Neural-network predictions for materials that may not exist

Task: estimate the ML-DFT-r2SCAN result for the (210) facet of ScNi4Au4 (I4/mmm, #139).
Answer: surface energy 1.5 J/m²

Task: estimate the ML-r²SCAN+rVV10 result for Tl2MgUS4 (P2/m, #10).
Answer: predicted band gap 0.4 eV

Task: estimate the ML-r²SCAN+rVV10 result for the (103) facet of AgScZrS4 (Imma, #74) (from the bulk band edges).
Answer: ionization energy 5.7 eV

Task: estimate the ML-r²SCAN+rVV10 result for In2Te3Se2 (C2/m).
Answer: shear modulus 12 GPa